Machine-learning estimates, not calculations

| compound | theory | remark | result |
|---|---|---|---|
| Cmcm Pd3Te2(110) on Fm-3m Ir2P(100) | estimated r²SCAN+rVV10 | - | separation work 2.81 J/m^2 |
| cubic ZrO2(110)/cubic NaI(110) | estimated r²SCAN+rVV10 | - | separation work 0.7 J/m^2 |
| hexagonal ThNi2(10-11)/rhombohedral CaPtF6(01-12) | estimated r²SCAN+rVV10 | this method failed a lab check: work of separation | separation work 4.4 J/m^2 |
| orthorhombic IrSi(101)/tetragonal CuGaSe2(101) | estimated r²SCAN+rVV10 | this method failed a lab check: work of separation | separation work 1.29 J/m^2 |
| Y(0001) bonded to Al-terminated V2AlC(0001) (211 MAX structure) | estimated r²SCAN+rVV10 | this method has passed no lab check, and failed one on pairs that react | ideal work of separation (W_sep) 2.75 J/m^2 |
| cubic SrMg(111)/cubic LaZn(110) | estimated r²SCAN+rVV10 | - | separation work 1.44 J/m^2 |
| cubic LaPd3(100)/cubic YPt3(100) | estimated r²SCAN+rVV10 | - | separation work 4.26 J/m^2 |
| tetragonal Mo5Si3(110)/tetragonal FePd(101) | estimated r²SCAN+rVV10 | - | separation work 3.8 J/m^2 |
| Tl(0001) bonded to B-terminated HfB2(0001) (aluminium diboride structure) | estimated r²SCAN+rVV10 | this method has passed no lab check, and failed one on pairs that react | ideal work of separation (W_sep) 1.94 J/m^2 |
| hexagonal TaSi2(0001)/monoclinic CuNbO3(021) | estimated r²SCAN+rVV10 | this method failed a lab check: work of separation | separation work 1.89 J/m^2 |
| cubic ScSe(100)/W(110) [Im-3m] | estimated r²SCAN+rVV10 | - | separation work 1.96 J/m^2 |
| W(110) [Im-3m]/hexagonal Li3P(10-10) | estimated r²SCAN+rVV10 | this method failed a lab check: work of separation | separation work 1.75 J/m^2 |
| cubic SiGe(110)/orthorhombic Ag2SO4(011) | estimated r²SCAN+rVV10 | - | separation work 1.55 J/m^2 |
| tetragonal FeNi(001)/rhombohedral KNdS2(0001) | estimated r²SCAN+rVV10 | this method failed a lab check: work of separation | separation work 0.35 J/m^2 |
| cubic Cr(111)/rhombohedral KLaO2(0001) | estimated r²SCAN+rVV10 | this method failed a lab check: work of separation | separation work 0.38 J/m^2 |
| Ca(001) bonded to Ta-terminated Ta2N(0001) (ε-Fe2N structure) | estimated r²SCAN+rVV10 | this method has passed no lab check, and failed one on pairs that react | ideal work of separation (W_sep) 2.35 J/m^2 |
| Ti(0001) bonded to CaCO3(10−14) (calcite structure) | estimated r²SCAN+rVV10 | this method failed a lab check: a work of adhesion's change between two substrates | ideal work of separation (W_sep) 1.15 J/m^2 |
| Cmcm VB(010) on F-43m CdSe(111)A | estimated r²SCAN+rVV10 | this method failed a lab check: work of separation | separation work 2.15 J/m^2 |
| rhombohedral Ni3Se2(11-20)/cubic ScAl3(110) | estimated r²SCAN+rVV10 | - | separation work 3.79 J/m^2 |
| tetragonal Sn(110)/monoclinic Nb2Se(100) | estimated r²SCAN+rVV10 | - | separation work 1.46 J/m^2 |
| hexagonal WC(10-10)/orthorhombic PtSi(011) | estimated r²SCAN+rVV10 | - | separation work 2.61 J/m^2 |
| cubic HoAs(100)/monoclinic CuAl(001) | estimated r²SCAN+rVV10 | - | separation work 1.79 J/m^2 |
| Zr(0001) on C-ended Ti3AlC(111) (antiperovskite structure) | estimated r²SCAN+rVV10 | this method has passed no lab check, and failed one on pairs that react | ideal work of separation (W_sep) 4.59 J/m^2 |
| tetragonal ZnSnP2(100)/tetragonal BaMoO4(001) | estimated r²SCAN+rVV10 | - | separation work 0.42 J/m^2 |
| cubic Ni3Ge(100)/cubic YAg(100) | estimated r²SCAN+rVV10 | - | separation work 4.36 J/m^2 |
| cubic Bi2Ru2O7(111)/tetragonal HfO2(101) | estimated r²SCAN+rVV10 | this method failed a lab check: work of separation | separation work 2.28 J/m^2 |
| rhombohedral HgIn(01-12)/tetragonal W5Si3(110) | estimated r²SCAN+rVV10 | - | separation work 2.24 J/m^2 |
| P63/mmc MoSe2(0001) on Fm-3m LiI(111) | estimated r²SCAN+rVV10 | - | separation work 0.26 J/m^2 |
| cubic BaZrO3(110)/cubic PtAs2(110) | estimated r²SCAN+rVV10 | - | separation work 1.28 J/m^2 |
| orthorhombic Cr3C2(100)/orthorhombic Sr2Ta2O7(010) | estimated r²SCAN+rVV10 | this method failed a lab check: work of separation | separation work 1.94 J/m^2 |
| Fm-3m NaH(100) on Fm-3m MgS(100) | estimated r²SCAN+rVV10 | - | separation work 0.35 J/m^2 |
| tetragonal Ti5Si4(001)/hexagonal C(0001) | estimated r²SCAN+rVV10 | - | separation work 0.92 J/m^2 |